Surrogate-model predictions

beta-Ga2O3 in No. 12, (Li_Ga–Cu_i) defect complex / estimated HSE06 / association energy ((Li_Ga-Cu_i)^0 formed from Li_Ga^-2 + Cu_i^+2, positive = bound): 2.83 eV
monoclinic HfO2, (Ba_Hf–Ni_i) defect complex / ML-predicted HSE06 / association energy (neutral defects, positive = bound): 3.92 eV
α-Al2O3 in No. 167, (In_Al–Mg_Al) defect complex / surrogate HSE06 / association energy (Fermi energy at mid-gap, positive = bound): 0.02 eV
zincite (ZnO), (Cl_O–Mn_i) defect complex / ML-predicted HSE06 / association energy ((Cl_O-Mn_i)^+4 formed from Cl_O^+1 + Mn_i^+3, positive = bound): -1.68 eV
4H-SiC in No. 186, (C_Si–Cu_i) defect complex / surrogate HSE06 / association energy (Fermi energy at mid-gap, positive = bound): 0.79 eV
HfZrO4 in No. 7, (Ba_Hf–Be_Zr) defect complex, an ordered alloy / estimated HSE06 / association energy ((Ba_Hf-Be_Zr)^0 formed from Ba_Hf^0 + Be_Zr^0, positive = bound): 2.48 eV
2H-AlN, (Be_Al–Fe_Al) defect complex / surrogate HSE06 / association energy (neutral defects, positive = bound): 0.29 eV
Si-I, (Mg_Si–Pt_Si) defect complex / ML-predicted HSE06 / association energy ((Mg_Si-Pt_Si)^0 formed from Mg_Si^0 + Pt_Si^0, positive = bound): 2.18 eV